Approximate values: calculated results with some random noise added.

For the minimum computed energy of the pair at 3.56 Å relative to the pair at its shortest separation (total charge +2) of the As_C–P_C complex in diamond (carbon), approximate r²SCAN yields about -2.1 eV.
With exchange and correlation described by approximate HSE, the migration barrier E_m in the [0 0 1] direction for palladium diffusing interstitially in zircon-type ZrSiO4 (charge state 0) is 0.23 eV.
As for ScNiSi on F-terminated diamond(111) (remark: this method failed its lab check), the hole Schottky barrier with approximate r2SCAN with HSE06 band edges comes out at about 3.4 eV.
As for lanthanum diffusing interstitially in garnet YAG (charge state +3) (remark: r2SCAN's barrier changed by -0.34 eV from the smaller supercell to the larger, so it may not be converged in the cell's size; In r2SCAN a form with the displaced host atom further from the guest, or the host further rearranged, lies up to 0.4 eV below the lowest compact form), the migration energy (E_m) for three-dimensional transport with approximate HSE comes out at about 1.95 eV.
In this work, the charge-state transition level (1+/0) referenced to the VBM for F on O's site next to Zn on Sn's site in rutile SnO2 (P42/mnm) at the approximate PBE0 level is 0.79 eV.
Based on approximate HSE06 (VASP, unrelaxed), the segregation energy relative to the bulk for sample 3 of Si0.5Ge0.5 contacted by amorphous Ti0.50(Si,Ge)0.50 with the Si atom at site 1 of plane 4 (adjacent to 1 Ge and 3 Si) replaced by Al is estimated at about -0.3 eV.
Property: valence-band offset (CuRhO2 minus Cu2SiS3); system: R-3m CuRhO2(01-12) on Cc Cu2SiS3(010); approximate r2SCAN+rVV10 with HSE06 band edges value: about 0.18 eV.
Estimated segregation energy from bulk AlN for Zn replacing Al or Ga at the interface of AlN grown on GaN(0001) (2.85×10¹⁴ per cm²) (approximate HSE): about -0.2 eV.
This section concerns Sn in place of Al or In at the interface of In0.5Al0.5As on InP(001) (1.43×10¹⁴ per cm²), whose dopant energy on the In sublattice deep inside InP, relative to the primary interface site in approximate r²SCAN is 0.2 eV.
For Si migration by the interstitial mechanism in LaAlO3 (R-3c, rhombohedral, charge 0) (remark: r2SCAN's barrier changed by -0.34 eV from the smaller supercell to the larger, so it may not be converged in the cell's size), we find the approximate r²SCAN migration energy (E_m) for three-dimensional transport to be about 1.14 eV.
As for the Li_Ga–H_i complex in monoclinic gallium oxide (remark: the host may rearrange around Li_Ga–H_i(+2)), the charge-state transition level (2+/1+) referenced to the VBM with approximate HSE comes out at 0.6 eV.
In this work, the metastable charge-state transition level (1−/2−) under the CBM for N on O's site next to N on O's site in monoclinic HfO2 (P21/c) at the approximate HSE level is about 3.8 eV.
If approximate r²SCAN is used for the Au_Si–S_Si complex in diamond cubic silicon (Fd-3m), the resulting pairing energy for (Au_Si–S_Si) (q = +1) from Au_Si (q = 0) + S_Si (q = +1) (positive means attraction) is about 1.5 eV.
Evaluating the rigid work of separation for the HfO2–crystalline HfMoN2 interface, with 2 interfacial O atoms per nm² (remark: a learned potential made the glass) with approximate r²SCAN gives 3.9 J/m^2.
Approximate r²SCAN puts the minimum computed energy of the pair at 4.34 Å relative to the pair at its shortest separation (total charge -2) for the Mg_Al–N_O complex in rhombohedral lanthanum aluminate at about -0.33 eV.
